Formula	Symmetry	Theory	Elastic stiffness constant C12 [GPa]
Cs3MgBe2V3O12	Ibam, No. 72	ML-r2SCAN	30
CaSiF6	R-3	ML-r2SCAN	-6
LaScZn	Pnma	ML-r2SCAN	35
CaAlMnFeO6	Pc, No. 7	ML-r2SCAN+U	134
Ge2GaBiO7	Imma	ML-r2SCAN	126
Y4Pd5Pt2	P2/m, No. 10	ML-r2SCAN	95
Ba6Ge2AsN	P2_1/c, No. 14	ML-r2SCAN+rVV10	22
LiMg6ScO8	Fm-3m, No. 225	ML-r2SCAN+rVV10	88
ScCuTl	P321, No. 150	ML-r2SCAN	57
BaSc8Zn4Ga2Pt	R-3m, No. 166	ML-r2SCAN	44
HfVBe24	R-3m, No. 166	ML-r2SCAN	22
Ba3Sc2MoO9	P-3m1, No. 164	ML-r2SCAN	88
MnInAlF6	P312, No. 149	ML-r2SCAN+U	47
C8H10Sr2N4O10S	P-1	ML-r2SCAN+rVV10	24
Rb9Sc3O2	P-3m1, No. 164	ML-r2SCAN	6
Ni5Co	P4/mmm, No. 123	ML-r2SCAN	101